{"compound": "TaV₂C₂", "space_group": "No. 11", "method": "ML-r2SCAN meta-GGA", "lowest plasma frequency [eV]": 3.30}
{"compound": "CuPt₃", "space_group": "No. 12", "method": "ML-r2SCAN meta-GGA", "lowest plasma frequency [eV]": 4.80}
{"compound": "Gd6Zn23", "space_group": "P21/m", "method": "ML-r2SCAN meta-GGA", "lowest plasma frequency [eV]": 2.25}
{"compound": "TiWY", "space_group": "No. 74", "method": "ML-r2SCAN meta-GGA", "lowest plasma frequency [eV]": 2.81}
{"compound": "Pa₂MnCo₅B₂", "space_group": "No. 127", "method": "ML-r2SCAN meta-GGA", "lowest plasma frequency [eV]": 1.88}
{"compound": "Sr₆MgZn", "space_group": "No. 139", "method": "ML-r2SCAN meta-GGA", "lowest plasma frequency [eV]": 2.85}
{"compound": "YRePO", "space_group": "P4/nmm", "method": "ML-r2SCAN meta-GGA", "lowest plasma frequency [eV]": 0.46}
{"compound": "GdRuAl", "space_group": "Pnma", "method": "ML-r2SCAN meta-GGA", "lowest plasma frequency [eV]": 2.65}
{"compound": "SrCaCo₄Pd₂", "space_group": "No. 38", "method": "ML-r2SCAN meta-GGA", "lowest plasma frequency [eV]": 2.35}
{"compound": "CaYPd25Pb3", "space_group": "Pmn21", "method": "ML-r2SCAN meta-GGA", "lowest plasma frequency [eV]": 2.11}
{"compound": "Ba₂Ga₇Ge", "space_group": "No. 115", "method": "ML-r2SCAN meta-GGA", "lowest plasma frequency [eV]": 1.90}
{"compound": "Ce2Bi3S7", "space_group": "C2/m", "method": "ML-r2SCAN meta-GGA", "lowest plasma frequency [eV]": 0.27}
{"compound": "Ba₉La₉Ag₄Au₈", "space_group": "No. 38", "method": "ML-r2SCAN meta-GGA", "lowest plasma frequency [eV]": 1.45}
{"compound": "Sm4Lu3MgRh2", "space_group": "Pnma", "method": "ML-r2SCAN meta-GGA", "lowest plasma frequency [eV]": 1.58}
{"compound": "La₃Cu₇Ta₄", "space_group": "No. 12", "method": "ML-r2SCAN meta-GGA", "lowest plasma frequency [eV]": 1.98}
{"compound": "YMgZn₅Ga₁₅", "space_group": "No. 12", "method": "ML-r2SCAN meta-GGA", "lowest plasma frequency [eV]": 5.14}
{"compound": "K₄CuO", "space_group": "No. 63", "method": "ML-r2SCAN meta-GGA", "lowest plasma frequency [eV]": 1.26}
{"compound": "MgFe₂Zn", "space_group": "No. 65", "method": "ML-r2SCAN meta-GGA", "lowest plasma frequency [eV]": 4.62}
{"compound": "LaCu₅Al₇", "space_group": "No. 44", "method": "ML-r2SCAN meta-GGA", "lowest plasma frequency [eV]": 4.32}
{"compound": "SrAu₆Ga", "space_group": "No. 123", "method": "ML-r2SCAN meta-GGA", "lowest plasma frequency [eV]": 4.45}
{"compound": "Ti3Co2Ga", "space_group": "P4/mmm", "method": "ML-r2SCAN meta-GGA", "lowest plasma frequency [eV]": 1.88}
{"compound": "Hf₃Zn₃Fe₁₅Ir₄PtAu", "space_group": "No. 160", "method": "ML-r2SCAN meta-GGA", "lowest plasma frequency [eV]": 2.57}
{"compound": "NbTaS₂", "space_group": "No. 62", "method": "ML-r2SCAN meta-GGA", "lowest plasma frequency [eV]": 1.40}
{"compound": "CeC2", "space_group": "C2/c", "method": "ML-r2SCAN meta-GGA", "lowest plasma frequency [eV]": 1.90}
{"compound": "MgFeGe", "space_group": "No. 189", "method": "ML-r2SCAN meta-GGA", "lowest plasma frequency [eV]": 1.70}
{"compound": "Y7TiS5", "space_group": "Cmcm", "method": "ML-r2SCAN meta-GGA", "lowest plasma frequency [eV]": 1.72}
{"compound": "Hf₇Ti₂₄CS₇N₈", "space_group": "No. 164", "method": "ML-r2SCAN meta-GGA", "lowest plasma frequency [eV]": 1.72}
{"compound": "Hf₅Ag₅Pd₁₂Pt₈", "space_group": "No. 156", "method": "ML-r2SCAN meta-GGA", "lowest plasma frequency [eV]": 2.11}
{"compound": "Ni₄SnSbPt₂", "space_group": "No. 123", "method": "ML-r2SCAN meta-GGA", "lowest plasma frequency [eV]": 4.21}
{"compound": "CdVTe₄", "space_group": "No. 12", "method": "ML-r2SCAN+rVV10", "lowest plasma frequency [eV]": 1.15}
{"compound": "MgPd₂Sn₅", "space_group": "No. 71", "method": "ML-r2SCAN meta-GGA", "lowest plasma frequency [eV]": 4.46}
{"compound": "Ti6CrGa2", "space_group": "P-62m", "method": "ML-r2SCAN meta-GGA", "lowest plasma frequency [eV]": 1.18}